Estimates, from a fitted model

compound | ML-estimated average atomic volume [Å³]
Eu₃O₅Zn | 13.84
Ba₇C₁₅Nb₆ | 18.75
CsK2LaCl6 (space group C2/c) | 34.6
KCaZn2B2BrO6 | 15.26
As₂CdCl₂H₁₆O₉Si₅ | 12.70
KNa₃O₄Pb | 16.54
Ag₃C₂Cu | 14.71
F₆HfNa₂ (space group P3̄1m) | 13.39